A fitted model's guesses for known or invented materials (not simulated directly):

We ran an ML model of the study of a defect (r²SCAN, against HSE06's band edges) on a Cuᵢ center in CsZnPO₄ [#33] (remark: further charges may be stable) and found that its defect's formation energy in mid-gap, under the growth that favours it is 1.63 eV.

When Ba₂Rh₃ [#43] is calculated with ML-r²SCAN, the formation energy is -0.17 eV per atom.

When Ac₂Pd₅Au(112) surface [#123] is calculated with ML-RPBE, the adsorption energy of O by RPBE is 0.24 eV.

When EuMg2Bi2 [P-3m1] is calculated with ML-r²SCAN+rVV10, the hole mass is 1.49 m_e.

When a C_O center in scheelite CaWO₄ is calculated with ML-r²SCAN with HSE06 band edges (remark: further charges may be stable), the transition level above valence band (0/-1) is 3.63 eV.

We ran ML-r²SCAN on PrMgCo₄H₄ [#71] and found that its bulk modulus is 107 GPa.

When a V_Li center in LiAlSn₂O₆ [#2] is calculated with ML-DD-RSH-CAM (remark: further charges may be stable), the transition level above valence band (+1/0) is 1.46 eV.

We ran ML-r²SCAN on YSi₁₀Pd₃Pt [#160] and found that its formation energy is -0.36 eV per atom.

When Li₂Ba₄BeSe₆ [#82] is calculated with ML-HSEsol, the predicted band gap is 2.93 eV.

When Zr2Rh5In [Pbam] is calculated with ML-r²SCAN, the plasma frequency is 3.18 eV.

We ran ML-r²SCAN on a-Ni₆₃P₂₄Hf₁₃ (remark: a learned potential made the glass) and found that its formation energy is -0.57 eV/atom.

We ran ML-r²SCAN+U on Mg₁₀Mn₆Si₉NiP₂O₄₃ [#4] and found that its electron effective mass is 13.6 electron masses.